compound	functional	remark	mean bond length [Å]
amorphous cobalt-tantalum-hafnium-silicon (45 at.% Co, 33 at.% Ta, 13 at.% Hf and 9 at.% Si)	ML-r²SCAN	a learned potential made the glass	2.74